| crystal | functional | remark | result |
|---|---|---|---|
| PbHfO3/YScO3 grown on La0.5Y0.5Ga0.25Sc0.75O3(001) | an ML model of a dielectric-dependent hybrid+SOC | this method failed a lab check | valence band offset ΔEv (positive if lower in YScO3) 0.74 eV |
| β-(Al0.75In0.25)2O3/β-Al0.5In0.25Ga1.25O3 grown on β-Al0.75Ga1.25O3(001) | an ML model of a dielectric-dependent hybrid+SOC | this method failed a lab check | valence band offset ΔEv (positive if lower in β-Al0.5In0.25Ga1.25O3) -0.29 eV |
| β-(Al0.375Ga0.625)2O3/β-Al1.25In0.5Ga0.25O3 grown on β-In0.25Ga1.75O3(010) | an ML model of a dielectric-dependent hybrid+SOC | this method failed a lab check | valence band offset ΔEv (positive if lower in β-Al1.25In0.5Ga0.25O3) 0.20 eV |
| Y0.5Bi0.5ScO3/CaSnO3 on SrZr0.5Ti0.5O3(001) | an ML model of a dielectric-dependent hybrid+SOC | this method failed a lab check | valence band offset ΔEv (positive if lower in CaSnO3) 1.66 eV |
| K0.5Na0.5TaO3/Sr0.5Pb0.5HfO3 grown on La0.5Bi0.5LuO3(001) | an ML model of a dielectric-dependent hybrid+SOC | this method failed a lab check | valence band offset ΔEv (positive if lower in Sr0.5Pb0.5HfO3) -0.66 eV |
| PbHf0.75Sn0.25O3/LaGaO3 on NaTaO3(001) | an ML model of a dielectric-dependent hybrid+SOC | this method failed a lab check | valence band offset ΔEv (positive if lower in LaGaO3) 0.94 eV |
| β-AlIn0.25Ga0.75O3/β-Ga2O3 grown on β-Al0.5Ga1.5O3(010) | an ML model of a dielectric-dependent hybrid+SOC | this method failed a lab check | valence band offset ΔEv (positive if lower in β-Ga2O3) -0.05 eV |
| BiScO3/SrZr0.75Ti0.25O3 grown on SrTiO3(001) | an ML model of a dielectric-dependent hybrid+SOC | this method failed a lab check | valence band offset ΔEv (positive if lower in SrZr0.75Ti0.25O3) 1.25 eV |
| BiGaO3/PbSn0.5Ti0.5O3 on Ba0.5Sr0.5TiO3(001) | an ML model of a dielectric-dependent hybrid+SOC | this method failed a lab check | valence band offset ΔEv (positive if lower in PbSn0.5Ti0.5O3) 0.02 eV |
| β-Al1.5Ga0.5O3/β-Al0.5In0.25Ga1.25O3 on β-Al1.25Ga0.75O3(001) | an ML model of a dielectric-dependent hybrid+SOC | this method failed a lab check | valence band offset ΔEv (positive if lower in β-Al0.5In0.25Ga1.25O3) -0.42 eV |
| BaSn0.5Ge0.5O3/LaInO3 grown on KTa0.25Nb0.75O3(001) | an ML model of a dielectric-dependent hybrid+SOC | this method failed a lab check | valence band offset ΔEv (positive if lower in LaInO3) -0.34 eV |
| K0.5Na0.5TaO3/NaTa0.5Sb0.5O3 grown on SrTiO3(001) | an ML model of a dielectric-dependent hybrid+SOC | this method failed a lab check | valence band offset ΔEv (positive if lower in NaTa0.5Sb0.5O3) 0.41 eV |
| β-Al0.5In0.25Ga1.25O3/β-Al1.5In0.25Ga0.25O3 grown on β-Ga2O3(010) | an ML model of a dielectric-dependent hybrid+SOC | this method failed a lab check | valence band offset ΔEv (positive if lower in β-Al1.5In0.25Ga0.25O3) 0.29 eV |
| Sr0.5Pb0.5HfO3/PbHf0.25Ti0.75O3 grown on KNbO3(001) | an ML model of a dielectric-dependent hybrid+SOC | this method failed a lab check | valence band offset ΔEv (positive if lower in PbHf0.25Ti0.75O3) -0.12 eV |
| β-(Al0.375Ga0.625)2O3/β-(Al0.75In0.25)2O3 grown on β-Al0.25In0.25Ga1.5O3(001) | an ML model of a dielectric-dependent hybrid+SOC | this method failed a lab check | valence band offset ΔEv (positive if lower in β-Al1.5In0.5O3) 0.25 eV |
| NaSbO3/Ba0.5Sr0.5TiO3 grown on KTa0.5Nb0.5O3(001) | an ML model of a dielectric-dependent hybrid+SOC | this method failed a lab check | valence band offset ΔEv (positive if lower in Ba0.5Sr0.5TiO3) -0.88 eV |